Output of a DFT surrogate for real and hypothetical materials (not first-principles results)

According to an ML model of a learned potential, a-Te44As24Ga21S11 has a volumetric mass density of 5.0 g/cm³.
According to an ML model of a learned potential, a-Se71Sb22Si7 has a volumetric mass density of 4.6 g/cm³.
At the ML model of a learned potential level, a-TeO2-SrO-TiO2 (molar ratio 69:24:7) shows a volumetric mass density of 4.7 g/cm³.
According to an ML model of a learned potential, amorphous Mg59Si35Ti6 oxynitride with 38% N has a volumetric mass density of 2.9 g/cm³.